Approximate values: calculated results with some random noise added.

Using approximate PBE0, we find that the charge-state transition level (+/2-) referenced to the VBM for a pair made of an aluminum dopant on a zinc site and a gallium vacancy (Al_{Zn}–V_{Ga}) in InGaZnO₄ (P2/m, No. 10, an ordered alloy) (remark: the host may rearrange around Al_Zn–v_Ga(+1); Al_Zn–v_Ga(-2) can rearrange into a lower defect; Al_Zn–v_Ga can rearrange into a lower defect) is 1.6 eV.
We consider a pair made of an aluminum dopant on a hafnium site and a fluorine dopant on an oxygen site (Al_{Hf}–F_{O}) in ordered Hf₀.₅Zr₀.₅O₂ (Pc, No. 7, an ordered alloy), for which the approximate PBE0 acceptor ionization energy (0/-) is about 5.51 eV.
Estimated pair binding energy (energy released on pairing) for Fermi level at the conduction band minimum for a pair made of a silicon dopant on a germanium site and an oxygen vacancy (Si_{Ge}–V_{O}) in rutile GeO₂ (approximate HSE06 hybrid DFT): about 0.19 eV.
The predicted CBO (Ge − Si₀.₈₁₂₅Ge₀.₁₈₇₅) for Si₀.₈₁₂₅Ge₀.₁₈₇₅/Ge on Si₀.₅Ge₀.₅(001), using approximate HSE06+SOC, is 0.65 eV.
The approximate HSE06 hybrid DFT data give the migration barrier in the (0 0 1) plane for migration of the iron interstitial in wurtzite GaN (+2 charge state, unpaired electrons: 4) as 1.3 eV.
As for a pair made of a phosphorus dopant on a germanium site and a germanium vacancy (P_{Ge}–V_{Ge}) in hexagonal GeO₂ (remark: P_Ge–v_Ge can rearrange into a lower defect), the metastable charge-state transition level (-/2-) under the CBM with approximate HSE06 hybrid DFT comes out at 0.4 eV.
The CBO (SrHfO₃ − SrZrO₃) that approximate dielectric-dependent hybrid+SOC assigns to SrZrO3/SrHfO3 on SrHfO3(001) (remark: this method failed a lab check: barrier for electrons) is about 0.4 eV.
The value we adopt for the approximate HSE06 hybrid DFT pair binding energy (energy released on pairing) for neutral defects of Be on Ga's site next to Ge on Ga's site in beta-Ga2O3 (C2/m) is about 3.74 eV.
